Formula & Space group & Method & Predicted band gap [eV] \\
\hline
GaIr$_{3}$Zr$_{3}$Si$_{2}$ & P$\bar{6}$2m & ML-r2SCAN & 0.00 \\
Rh$_{4}$Sn$_{14}$Cu$_{3}$Mg$_{7}$ & Pmc2$_{1}$ & ML-r2SCAN & 0.00 \\
NiSi$_{2}$O$_{5}$ & P2$_{1}$/c & ML-r2SCAN+U & 3.92 \\
CdMgS$_{2}$ & P$\bar{4}$m2 & ML-r2SCAN & 2.61 \\
W$_{4}$In$_{3}$Se$_{8}$ & R$\bar{3}$m & ML-r2SCAN & 0.00 \\
Bi2InO4F & C2/m & ML-r2SCAN+U & 2.72 \\
Ca2HfTaN4 & Cmmm & ML-r2SCAN & 0.00 \\
Mg$_{2}$Al$_{3}$Ru$_{8}$Cr$_{3}$ & Pm$\bar{3}$m & ML-r2SCAN+rVV10 & 0.00 \\